Estimated by a model fitted to DFT

## CoGa(110) on top of titanium monoxide (201)
estimated r2SCAN+rVV10 results
work of separation: 2.67 J/m²

## P63/mmc Cr2AlC(10-10) on Fd-3m PrMg2(110)
estimated r2SCAN+rVV10 results
work of separation: 2.26 J/m²

## Sc5Si3(0001) on top of Ag2BaSnS4(100)
estimated r2SCAN+rVV10 results
remark: this method failed a lab check: work of separation
work of separation: 2.3 J/m²

## Ba3SnO(111) on top of Co2AlSi2(0001)
estimated r2SCAN+rVV10 results
work of separation: 2.06 J/m²